A machine-learned model estimated all of the following values to approximate the stated functional; they are not calculations or measurements. Some random noise has been added.

When one Ni atom in place of a host Si atom immediately neighbouring a single N atom replacing Si in SiGe (F-43m) is treated with estimated HSE06, the pair binding energy (energy of the isolated neutral defects minus that of the neutral pair) is 1.1 eV.
Entry for a pair of adjacent defects in Ge comprising interstitial Fe and one C atom in an interstitial position (remark: all defects neutral): estimated HSE06 defect-pair binding energy = 1.9 eV.
What does estimated HSE06 give for the sequential binding energy (energy with which the preformed neutral cluster holds one further neutral interstitial) of silicon containing an interstitial W atom attached to a cluster of four S substituted next to a vacancy? 0.3 eV.
Q: What is the estimated HSE06 interstitial trapping energy for the complex formed when a single Pt interstitial joins a vacancy whose nearest neighbours include one Ga in silicon (remark: all defects neutral)? A: 4.6 eV.
For the CSnV cluster in Si, estimated HSE06 gives the total neutral-cluster binding energy as 1.8 eV.
Property: neutral-pair binding energy; system: an extra Na atom between lattice sites paired with a single W interstitial at nearest-neighbour distance in SiGe, ordered as zinc blende (the real alloy is random); estimated HSE06 value: 1.0 eV.
Our estimated HSE06 estimate of the incremental interstitial binding energy for the defect in Si (Fd-3m) made by adding interstitial N to a vacancy with one Ge on neighbouring lattice sites (remark: all defects neutral) is 4.0 eV.
Within estimated HSE06, the neutral-state binding energy for the Au interstitial in the first coordination shell of substitutional Ni on the Si site in Si (Fd-3m) comes to about 2.11 eV.
When a complex of a single P atom replacing Ge and interstitial Zr at nearest-neighbour separation in germanium is treated with estimated HSE06, the pair dissociation energy (energy needed to split the neutral pair into isolated neutral defects) is 1.1 eV.
Based on estimated HSE06, the defect-pair binding energy for the nearest-neighbour pair of a single Bi atom replacing Ge and a single Zn atom replacing Ge in SiGe, ordered as zinc blende (the real alloy is random) (remark: all defects neutral) is estimated at 1.7 eV.
For a single Y atom replacing Si paired with one Na atom in an interstitial position at nearest-neighbour distance in silicon, the binding energy (cost of moving the two defects far apart, all species neutral) at the estimated HSE06 level of theory is about 2.4 eV.
The table lists the estimated HSE06 neutral-interstitial binding energy for a vacancy decorated with two Se on adjacent substitutional sites in Ge after capturing interstitial F as about 2.0 eV.
